Crystal & Space group & System & Theory & Remark & Result \\
\hline
Zr(0001)/Ta$_2$C(0001) & - & - & ML-r2SCAN+rVV10 & this method failed a lab check & reversible work per unit area to separate the interface into two free surfaces 4.50 J/m^2 \\
C$_{15}$H$_{22}$N$_2$ & P2$_1$, no. 4 & carriers: electrons & ML-HSE06 with spin-orbit coupling where it matters, over all directions & - & electron effective mass m* 4.6 m0 \\